Properties predicted by machine learning for real and hypothetical materials (not simulated directly):

| Formula | Space group | Case | Functional | Remark | Result |
|---|---|---|---|---|---|
| GaAs₀.₆₂₅Sb₀.₃₇₅/MgS₀.₃₇₅Te₀.₆₂₅, (110) orientation, at the in-plane lattice constant of InAs | - | - | ML-HSE06 with spin–orbit coupling | this method failed a lab check | VBO (GaAs₀.₆₂₅Sb₀.₃₇₅ relative to MgS₀.₃₇₅Te₀.₆₂₅) 1.41 eV |
| SrAl7MoO6F18 | R3c | - | ML-hybrid DFT (HSE06) | - | estimated energy gap 2.38 eV |
| SrTiSi3O9 | P-6c2 | - | ML-DFT (r2SCAN) | - | m_e* 8.4 m_0 |
| KCuUSe₃ | No. 63 | (011) surface | ML-r2SCAN+rVV10 | - | surface energy γ 0.57 J m⁻² |
| amorphous Si90Ni10 oxide | - | - | ML-r2SCAN+rVV10 | a learned potential made the glass | formation energy per atom (E_form) -2.91 eV/atom |
| melt-quenched amorphous Nb₂O₅-SiO₂ (43.8 mol% SiO₂, balance Nb₂O₅) | - | - | ML-r2SCAN with HSE06's shift | a learned potential made the glass; this method failed a lab check | estimated optical band gap (Tauc) 4.33 eV |
| Ag₁₆Sn₇ReTe₈S₁₆ | No. 42 | - | ML-hybrid DFT (HSE06) | - | estimated energy gap 0.60 eV |
| melt-quenched amorphous As₁₆Ge₆S₄₄Se₃₄ | - | - | ML-DFT (r2SCAN) | a learned potential made the glass | static dielectric constant 7.32 |